Approximate values from a learned model:

We ran ML-r²SCAN+rVV10 on Pb(111) on MoC(10−11) (tungsten carbide structure) (remark: this method failed a lab check) and found that its ideal work of separation is 1.82 J/m^2.
We ran ML-r²SCAN+rVV10 on the PtCoO2 (01−12) (delafossite type)–Bi (0001) interface (remark: this method failed a lab check) and found that its ideal work of separation is 0.93 J/m^2.
We ran ML-r²SCAN+rVV10 on Mo(110) on TaN-ended Ta2N(11−21) (ε-Fe2N structure) (remark: this method failed a lab check) and found that its ideal work of separation is 4.67 J/m^2.
When the Pt2Si (100) (ThH2 type)–Rh (111) interface is calculated with ML-r²SCAN+rVV10 (remark: this method failed a lab check), the ideal work of separation is 3.90 J/m^2.
We ran ML-r²SCAN+rVV10 on the SiC (10−10) (4H structure)–Os (0001) interface (remark: this method failed a lab check) and found that its ideal work of separation is 3.58 J/m^2.
We ran ML-r²SCAN+rVV10 on Sn(100) on CuAlO2(01−12) (delafossite structure) (remark: this method failed a lab check) and found that its ideal work of separation is 0.65 J/m^2.
When Au(001) on Ti-ended Ti5Si3(10−11) (Mn5Si3 structure) is calculated with ML-r²SCAN+rVV10 (remark: this method failed a lab check), the ideal work of separation is 3.53 J/m^2.
When the Sr2TiO4 (001) (K2NiF4 type)–Pt (001) interface is calculated with ML-r²SCAN+rVV10 (remark: this method failed a lab check), the ideal work of separation is 1.45 J/m^2.
When the Ti2N (111) (anti-rutile type)–Ni (001) interface is calculated with ML-r²SCAN+rVV10 (remark: this method failed a lab check), the ideal work of separation is 3.91 J/m^2.
When the BaWO4 (001) (scheelite type)–Nb (110) interface is calculated with ML-r²SCAN+rVV10 (remark: this method failed a lab check), the ideal work of separation is 1.42 J/m^2.
When Ir(111) on WC-ended W2C(110) (ζ-Fe2N structure) is calculated with ML-r²SCAN+rVV10 (remark: this method failed a lab check), the ideal work of separation is 4.91 J/m^2.
When Pd(111) on Al2O3(100) (β-gallia structure) is calculated with ML-r²SCAN+rVV10 (remark: this method failed a lab check), the ideal work of separation is 0.78 J/m^2.
We ran ML-r²SCAN+rVV10 on the VSi-terminated V3Si (001) (A15 type)–CuAu (101) interface (remark: this method failed a lab check) and found that its ideal work of separation is 3.37 J/m^2.
We ran ML-r²SCAN+rVV10 on the Ti2N (101) (anti-rutile type)–Co (0001) interface (remark: this method failed a lab check) and found that its ideal work of separation is 3.40 J/m^2.
We ran ML-r²SCAN+rVV10 on the LiNbO3 (11−20) (lithium niobate type)–CuAu (101) interface (remark: this method failed a lab check) and found that its ideal work of separation is 0.78 J/m^2.
When the Nb2O5 (100) (B-type pentoxide type)–AgMg (110) interface is calculated with ML-r²SCAN+rVV10 (remark: this method failed a lab check), the ideal work of separation is 1.27 J/m^2.
When the NbN (110) (rock salt type)–Sn (100) interface is calculated with ML-r²SCAN+rVV10 (remark: this method failed a lab check), the ideal work of separation is 2.03 J/m^2.
When the CaWO4 (001) (scheelite type)–Pb (001) interface is calculated with ML-r²SCAN+rVV10 (remark: this method failed a lab check), the ideal work of separation is 0.28 J/m^2.
When the MoSi2 (101) (molybdenum disilicide type)–Nb (110) interface is calculated with ML-r²SCAN+rVV10 (remark: this method failed a lab check), the ideal work of separation is 4.39 J/m^2.
When Pt(001) on Pd2Si(0001) (Fe2P structure) is calculated with ML-r²SCAN+rVV10 (remark: this method failed a lab check), the ideal work of separation is 3.79 J/m^2.
We ran ML-r²SCAN+rVV10 on the Re-terminated ReB2 (0001) (rhenium diboride type)–Ir (111) interface (remark: this method failed a lab check) and found that its ideal work of separation is 5.86 J/m^2.
When the MoO2 (010) (tugarinovite type)–Sb (0001) interface is calculated with ML-r²SCAN+rVV10 (remark: this method failed a lab check), the ideal work of separation is 0.33 J/m^2.
We ran ML-r²SCAN+rVV10 on Li(110) on LaInO3(010) (orthorhombic perovskite structure) (remark: this method failed a lab check) and found that its ideal work of separation is 2.94 J/m^2.
When the ZnO (10−10) (wurtzite type)–Zn (0001) interface is calculated with ML-r²SCAN+rVV10 (remark: this method failed a lab check), the ideal work of separation is 1.07 J/m^2.
We ran ML-r²SCAN+rVV10 on the Sr-terminated SrHfO3 (101) (orthorhombic perovskite type)–Pb (001) interface (remark: this method failed a lab check) and found that its ideal work of separation is 0.53 J/m^2.
When the TiO2-terminated BaTiO3 (001) (cubic perovskite type)–Pd (001) interface is calculated with ML-r²SCAN+rVV10 (remark: this method failed a lab check), the ideal work of separation is 1.60 J/m^2.
When the S-terminated Ti2SC (0001) (211 MAX type)–Pb (001) interface is calculated with ML-r²SCAN+rVV10 (remark: this method failed a lab check), the ideal work of separation is 0.99 J/m^2.
When Na(110) on ZrSiO4(101) (zircon structure) is calculated with ML-r²SCAN+rVV10 (remark: this method failed a lab check), the ideal work of separation is 1.05 J/m^2.
When the YTaO4 (010) (M′-fergusonite type)–CuZn (110) interface is calculated with ML-r²SCAN+rVV10 (remark: this method failed a lab check), the ideal work of separation is 0.53 J/m^2.
When the Pd2Si (0001) (Fe2P type)–Ru (0001) interface is calculated with ML-r²SCAN+rVV10 (remark: this method failed a lab check), the ideal work of separation is 3.68 J/m^2.
When Pb(111) on NiSi(111) (MnP structure) is calculated with ML-r²SCAN+rVV10 (remark: this method failed a lab check), the ideal work of separation is 1.50 J/m^2.
We ran ML-r²SCAN+rVV10 on the ZrO2-terminated BaZrO3 (001) (cubic perovskite type)–Hf (0001) interface (remark: this method failed a lab check) and found that its ideal work of separation is 1.87 J/m^2.